Estimates, from a fitted model

# ML-estimated melting temperature T_m [K]; ML-estimated bulk modulus [GPa]
ReIn, 1800, 150
Ag3W, 1400, 150
Dy2.97Nd0.03Ga5O12, 2100, 180
CuCa2O7Si2, 1700, 100
Cd2Ta6S2O21 (C2/m), 1600, 100
Ce2Gd3SbO7, 2200, 110
Au2PdBr8, 480, 13
RhC3Cl6, 350, 8